La₂Ni₃/CdSe(0001) interface | ML-r2SCAN | interfacial energy: -2.10 J m-2
Si–Si₁₋ₓGeₓ (x = 0.78125) heterointerface, pseudomorphic on Si₀.₅₆₂₅Ge₀.₄₃₇₅(001) | ML-HSE06+SOC (remark: this method failed a lab check) | Ev(Si) - Ev(Si₀.₂₁₈₇₅Ge₀.₇₈₁₂₅): -0.60 eV
two-layer CrO₂F₂ | ML-r2SCAN+rVV10 (remark: this method failed a lab check) | work of separation: 0.248 J m-2
orthorhombic Au₂(SeO₃)₂(SeO₄) (space group Cmc2₁), F incorporated on the O sublattice (F(O)) | an ML model of the study of a defect (r2SCAN+rVV10, against HSE06's band edges) (remark: further charges may be stable) | defect formation enthalpy at mid-gap EF under the growth conditions most favourable to the defect: 0.21 eV
cubic TiN(100) on monoclinic Zn₃Mo₂O₉(101), coincidence cell 2 | ML-r2SCAN+rVV10 (remark: this method failed a lab check) | work of separation: 1.19 J m-2
Ag(111)–1L GaS interface | ML-r2SCAN+rVV10 with HSE06 band edges (remark: this method failed a lab check) | n-type Schottky barrier height: 0.46 eV
cubic Ta₂Co₂₁Mo₆ (space group Fm3̄m), (111) surface | ML-r2SCAN | surface energy: 2.68 J m-2
rhombohedral PaZrAs₂ (space group R3̄m) | ML-r2SCAN | ΔEf: -1.25 eV atom⁻¹
hexagonal Sc₂InC (space group P6₃/mmc), (101̄0) surface | an ML model of the study of adsorption in HSE06+D4 (starting from r2SCAN's structures) | adsorption energy of hydrogen from HSE06 with the D4 dispersion correction: -0.88 eV
Ba2BiO4 (space group I4/mmm) | ML-r2SCAN | ΔEf: -2.22 eV atom⁻¹
cubic Gd₄W₃InO₁₂ (space group Im3̄m) | ML-r2SCAN+U | K0: 185 GPa
rhombohedral PtTe(0001) on cubic SrTiO₃(100) | ML-r2SCAN+rVV10 (remark: this method failed a lab check) | work of separation: 0.47 J m-2
orthorhombic BaIrRh₂ (space group Cmcm) | ML-r2SCAN | predicted Eg: 0.00 eV
monoclinic DyCu₆O₈Cl (space group C2/m), (201̄) surface | ML-r2SCAN | surface energy: 0.85 J m-2
triclinic Ba₄Lu₂O₄(O₂)₃ (space group P1̄) | ML-HSE06 | predicted Eg: 3.97 eV
triclinic K₂NaBa₂TiSi₇O₁₉(OH) (space group P1̄) | ML-HSE06 | predicted Eg: 5.38 eV
amorphous Ge₉In₃₃Se₅₈ | ML-r2SCAN+rVV10 (remark: a learned potential made the glass) | formation energy per atom (E_form): -0.50 eV atom⁻¹
AlHTe (space group C2) | ML-r2SCAN+rVV10 | mh: 0.87 m₀
amorphous Si₀.₆₂Ta₀.₃₈OxNy (N/(N+O) = 0.39) | an ML model of a learned potential | density (d): 4.77 g cm⁻³
KNbO₃–BaₓSr₁₋ₓHfO₃ (x = 0.5) heterointerface, pseudomorphic on LaSc₀.₅In₀.₅O₃(001) | an ML model of a dielectric-dependent hybrid+SOC (remark: this method failed a lab check) | Ev(KNbO₃) - Ev(Ba₀.₅Sr₀.₅HfO₃): 0.58 eV
osmium in tantalum at 850 K | ML-r2SCAN | Gibbs energy of GB segregation: -0.36 eV
hexagonal Sr₂CuS (space group P6₃/mmc) | ML-r2SCAN | resistivity ρ at 300 K: 33.1 micro-ohm cm
orthorhombic Ba₂Te₃ (space group Pnma) | ML-r2SCAN+rVV10 (remark: without LO-TO splitting) | highest optical phonon frequency at Γ: 150 cm⁻¹
bcc Na(100) on orthorhombic LaScO₃(100), coincidence cell 2 | ML-r2SCAN+rVV10 (remark: this method failed a lab check) | work of separation: 0.58 J m-2
tetragonal Al₂MgSe₄ (space group I4̄) | ML-r2SCAN+rVV10 | me*: 0.29 m₀
Y₂Au/diamond(111) interface | ML-r2SCAN with HSE06 band edges (remark: this method failed a lab check) | n-type Schottky barrier height: 4.14 eV
monoclinic La₂Y₃Au₄ (space group P2₁/c) | ML-r2SCAN | shear modulus: 16.3 GPa
P-3m1 BaMg2P2(10-11) on F-43m TiPtSn(100) | ML-r2SCAN+rVV10 with HSE06 band edges | Ev(BaMg₂P₂) - Ev(TiPtSn): -0.87 eV
Ac3NI3 (space group I4132) | ML-r2SCAN+rVV10 | K0: 36.6 GPa
monoclinic AgAs₂ (space group P2₁/c) | ML-r2SCAN | static k value: 17.6
RuAl(110)/Y₂Si₂O₇(110) stack | ML-r2SCAN+rVV10 with HSE06 band edges | n-type Schottky barrier height: 2.42 eV
amorphous Si₀.₅₃Hf₀.₄₇O₂ | ML-r2SCAN+rVV10 (remark: a learned potential made the glass) | formation energy per atom (E_form): -3.27 eV atom⁻¹